Estimated by a model fitted to DFT

According to estimated HSE06, La on Hf's site next to interstitial Mn in o-HfO2 (Pca21) has a binding energy (positive if they attract) (La_Hf(-1) + Mn_i(+5) → La_Hf–Mn_i(+4)) of 1.26 eV.
At the ML-HSE06 level, a complex of C replacing an O atom and a Se_O substitution in θ-Al2O3 shows a binding energy (positive if they attract) (C_O(-2) + Se_O(0) → C_O–Se_O(-2)) of 0.68 eV.
According to ML-estimated HSE06, a S_N substitution paired with interstitial Be in cubic BN has a binding energy for all-neutral constituents of 0.32 eV.
According to ML-predicted HSE06, the first-neighbour pair formed by a single Be interstitial and a single Sc atom replacing Si in 4H-SiC has a Fermi-level-dependent binding energy at the valence band's top of 1.49 eV.
At the ML-predicted HSE06 level, a nearest-neighbor pair of Nb at a Sn site and Ca at a Sn site in rutile SnO2 shows a pair binding energy (Ca_Sn(0) + Nb_Sn(+1) → Ca_Sn–Nb_Sn(+1)) of 0.64 eV.
At the ML-predicted HSE06 level, the C_P substitutional defect as a nearest neighbour of interstitial K in zinc-blende InP (F-43m) shows a binding energy, neutral complex from neutral partners of 1.76 eV.
At the estimated HSE06 level, the Mn_Zr-Co_i complex in monoclinic ZrO2 shows a reaction energy gain for Mn_Zr(-2) + Co_i(0) → Mn_Zr–Co_i(-2) of 0.72 eV.
According to ML-predicted HSE06, the first-neighbour pair formed by Cl at a site normally held by O and W occupying one Y site in C-type Y2O3 has a defect-pair binding energy for Cl_O(0) + W_Y(-1) → Cl_O–W_Y(-1) of 1.67 eV.